Estimated by a model fitted to DFT

Q: What does surrogate r2SCAN+rVV10 give for hexagonal Pm(0001) grown on cubic Ar(110) (remark: this method failed a lab check: work of separation)?
A: The work of separation is 0.2 J m⁻².